# Output of a DFT surrogate for possibly hypothetical materials

compound & space group & theory & daylight through a 10 nm film [%] \\
\hline
tetragonal U$_2$Cu$_4$As$_5$ & #139 & ML-r2SCAN & 24.6 \\
Zn4Au3In & C2/m & ML-r2SCAN & 18.3 \\
Sc3Hf4ZrAs8 & C2 & ML-r2SCAN & 37.1 \\
monoclinic Li$_8$Mg$_2$Cu$_3$Ni$_6$Ag$_3$ & #8 & ML-r2SCAN & 29.8 \\
rhombohedral Pr$_2$Th$_3$ & #166 & ML-r2SCAN & 15.9 \\
hexagonal Y$_9$Mg$_4$Pt & #189 & ML-r2SCAN & 31.6 \\
Ba4Sr2Ga6Bi9 & C2/m & ML-r2SCAN & 23.7 \\
monoclinic Mg$_6$ScHf$_5$N$_{12}$ & #10 & ML-r2SCAN & 83.7 \\
orthorhombic BaRuAl & #74 & ML-r2SCAN & 29.3 \\
monoclinic Ba$_2$Pt$_3$Zn$_2$ & #12 & ML-r2SCAN & 35.5 \\
BaNi2P3Pd3Pt3 & I4/mmm & ML-r2SCAN & 29.6 \\
monoclinic NbInAg & #14 & ML-r2SCAN & 20.3 \\
orthorhombic MgPdCa$_2$Ga & #63 & ML-r2SCAN & 40.4 \\
monoclinic TiCo$_2$Be & #12 & ML-r2SCAN & 15.6 \\
tetragonal LaMg$_2$ZnSn & #107 & ML-r2SCAN & 24.2 \\
In3GaGe2Pd12Rh3W3 & P63mc & ML-r2SCAN & 18.3 \\